ML-r2SCAN+rVV10 predicts that a-B–C–N–H (20 at.% B, 5 at.% C, 15 at.% N and 60 at.% H, 2.007 g/cc) (remark: a learned potential made the glass) has an E-modulus of 145 GPa.
ML-r2SCAN+rVV10 predicts that amorphous In59Hf25Si16 oxide (remark: a learned potential made the glass) has an E-modulus of 107 GPa.